amorphous Ge32Sb18Te50 by ML-r²SCAN+rVV10 (remark: a learned potential made the glass) -> density (d) 5.67 g/cc
InAs1−xPx (x = 0.25)/CdS1−xSex (x = 0.5625) heterostructure, strained to InP (001) by ML-HSE06 + SOC (remark: this method failed a lab check) -> CBM of CdS0.4375Se0.5625 relative to InAs0.75P0.25 0.07 eV